monoclinic Sr₃MnGe₃ in C2/m, No. 12; ML-r2SCAN; Drude plasma frequency: 1.13 eV
Sc3Mn8Al in R3m; ML-r2SCAN; Drude plasma frequency: 1.61 eV
orthorhombic Al₃₆Ga₄Cu₅ in Pmmm, No. 47; ML-r2SCAN; Drude plasma frequency: 6.83 eV
Ca2MgRuO6 in Cm; ML-r2SCAN, from the Fermi surface; average plasma frequency ω_p: 0.93 eV
orthorhombic LiSrP₂ in Pnma, No. 62; ML-r2SCAN; Drude plasma frequency: 2.06 eV
tetragonal TiMn₂Rh₃ in P4/mmm, No. 123; ML-r2SCAN; Drude plasma frequency: 3.37 eV
cubic La₈NiGa₂ in Pm3̄m, No. 221; ML-r2SCAN; Drude plasma frequency: 2.97 eV
tetragonal YMgIr₂Zn₂ in P4̄m2, No. 115; ML-r2SCAN; Drude plasma frequency: 4.36 eV
tetragonal PrCo₂Si₂ in P4/nmm, No. 129; ML-r2SCAN, from the Fermi surface; average plasma frequency ω_p: 3.18 eV
monoclinic W₃Co₈Al in C2/m, No. 12; ML-r2SCAN; Drude plasma frequency: 2.53 eV
Ca3Ga3CoNi5 in P-1; ML-r2SCAN; Drude plasma frequency: 2.65 eV
Hf3Ta3Co4N3 in Fd-3m; ML-r2SCAN; Drude plasma frequency: 1.72 eV
orthorhombic Mg₃TaRh₄ in Pmmm, No. 47; ML-r2SCAN; Drude plasma frequency: 3.78 eV
hexagonal Ca₆Sn₂Ge in P6̄2m, No. 189; ML-r2SCAN; Drude plasma frequency: 0.86 eV
hexagonal CaAl₃CrCu₂ in P6₃22, No. 182; ML-r2SCAN; Drude plasma frequency: 2.86 eV
orthorhombic PtFe₂Ge₃ in Pmc2₁, No. 26; ML-r2SCAN; Drude plasma frequency: 2.32 eV
HoCoTi4Ge2 in R-3m; ML-r2SCAN; Drude plasma frequency calculated with r2SCAN: 2.22 eV
hexagonal BaInAu in P6̄m2, No. 187; ML-r2SCAN; Drude plasma frequency: 4.07 eV
BaSr4 in I4/m; ML-r2SCAN; Drude plasma frequency: 2.00 eV
orthorhombic Y₅NiPb₃ in Pmm2, No. 25; ML-r2SCAN; Drude plasma frequency: 1.98 eV
tetragonal Ca₂Zn₂Al₅ in P4/mmm, No. 123; ML-r2SCAN; Drude plasma frequency: 5.54 eV
Ca4TeCu3 in I4/mmm; ML-r2SCAN; Drude plasma frequency: 3.87 eV
rhombohedral FePd₂Ag in R3m, No. 160; ML-r2SCAN; Drude plasma frequency: 6.38 eV
Ti2TaO3 in P-6; ML-r2SCAN; Drude plasma frequency: 2.80 eV
TaPt3 in Immm; ML-r2SCAN; Drude plasma frequency: 4.35 eV
Ga7Co2Cu2Ni in P4/mnc; ML-r2SCAN; Drude plasma frequency: 4.31 eV
Sr6MgRu5 in Immm; ML-r2SCAN; Drude plasma frequency: 2.82 eV
monoclinic KCuYbSe₃ in P2₁/m, No. 11; ML-r2SCAN; Drude plasma frequency: 1.41 eV
tetragonal Ta₂Si in I4/mcm, No. 140; ML-r2SCAN; Drude plasma frequency: 3.67 eV
hexagonal Am₃V in P6₃22, No. 182; ML-r2SCAN; Drude plasma frequency: 1.65 eV
Ba5Sr9Ca3In2 in P-1; ML-r2SCAN; Drude plasma frequency: 1.08 eV
tetragonal HfRhPt₆ in P4/mmm, No. 123; ML-r2SCAN; Drude plasma frequency: 4.30 eV